# Machine-learning estimates for real and hypothetical materials (not calculations)

Calculations on melt-quenched amorphous Zr–Ta (64 at.% Zr and 36 at.% Ta) with ML-r²SCAN (remark: a learned potential made the glass; the modulus is about 15% above a fully relaxed glass's) yield a modulus of elasticity of 76 GPa.
Calculations on amorphous Si59K31Na10 oxide with ML-r2SCAN+rVV10 (remark: a learned potential made the glass) yield a modulus of elasticity of 38.9 GPa.
Calculations on glassy AlYSiHfO$_{x}$ (Al:Y:Si:Hf = 49:27:13:11) with ML-r2SCAN+rVV10 (remark: a learned potential made the glass) yield a modulus of elasticity of 123 GPa.
Calculations on amorphous Si83Y12Na5 oxide with ML-r2SCAN+rVV10 (remark: a learned potential made the glass) yield a modulus of elasticity of 66 GPa.